A fitted model's guesses (not first-principles results)

non-crystalline Hf21.9Y8Mg5.5Zr1.1O63.5 was studied in ML-r2SCAN+rVV10 (remark: a learned potential made the glass), where its density equals 7.8 g/cm³.
SrCaAg intermetallic (P2_1/m) was studied in ML-r2SCAN+rVV10, where its plasma frequency equals 3.1 eV.
the junction between AlAs and AlAs0.0625P0.9375, pseudomorphic on GaP(001) was studied in ML-HSE06 + SOC (remark: this method failed a lab check), where its electron barrier from the first layer into the second equals -0.1 eV.
Within ML-r2SCAN with HSE06 band edges, 3C-SiC(001) with a TaPt3 overlayer (remark: this method failed a lab check) is found to have an electron barrier of 0.8 eV.
Zr2Sc2As4O5 (P4/n) was studied in ML-r²SCAN, where its energy of formation equals -2.5 eV/atom.
Within ML-HSE06, vanadium on the zirconium site in calcium zirconium vanadium oxide (CaZrV2O8) (I-4m2) (remark: further charges may be stable) is found to have a transition level above valence band (0/-1) of 2.0 eV.
Within ML-HSE06 + SOC, the junction between Al0.3125Ga0.6875As0.4375P0.5625 and In0.1875Ga0.8125As0.75Sb0.25, pseudomorphic on GaP(001) (remark: this method failed a lab check) is found to have an electron barrier from the first layer into the second of -0.2 eV.
The (100) surface of HfPd3 (Pm-3m) was studied in ML-r²SCAN, where its work function equals 4.3 eV.